Q: What does an ML model of the study of a defect (r2SCAN, against HSE06's band edges) give for a Ni interstitial defect (Niᵢ) in Be₄SeO₃ [R3m] (remark: further charges may be stable)?
A: The defect's formation energy in mid-gap, under the growth that favours it is 4.3 eV.

Task: estimate the ML-DFT (r2SCAN) result for Ba₃CuSb₂O₉ [P6₃/mmc].
Answer: mean linear thermal expansion at 300 K 13 ppm/K

Q: What does ML-r2SCAN+rVV10 with HSE06 band edges give for W(100) (Pm3̄n) on top of SiC₂N₄(111) (Pn3̄m) (remark: this method failed a lab check)?
A: The electron barrier is 2.6 eV.

Task: estimate the ML-DFT (r2SCAN) result for melt-quenched amorphous Ge–As–Se (23 at.% Ge, 27 at.% As and 50 at.% Se) (remark: a learned potential made the glass).
Answer: static dielectric constant 11

Q: What does ML-r2SCAN with HSE06 band edges give for K vacancy in K3NpMo2O10 [P-1] (in the growth that favours it most) (remark: further charges may be stable)?
A: The formation energy with Fermi level in mid gap is 0.8 eV.

Task: estimate the ML model of a dielectric-dependent hybrid+SOC result for a β-AlInₓGa₁₋ₓO₃ (x = 0.25)/β-Al₀.₅In₀.₂₅Ga₁.₂₅O₃ heterostructure on β-Al₀.₇₅Ga₁.₂₅O₃(2̄01) (remark: this method failed a lab check).
Answer: hole barrier from the first layer into the second -0.2 eV

Q: What does ML-DFT (r2SCAN) give for FeOsSn [F-43m]?
A: The bulk modulus is 157 GPa.

Task: estimate the ML-r2SCAN+rVV10 with HSE06 band edges result for C on As's site in Ba5YbB2As6 [P-1] (remark: further charges may be stable).
Answer: transition level above valence band (0/-1) 0.4 eV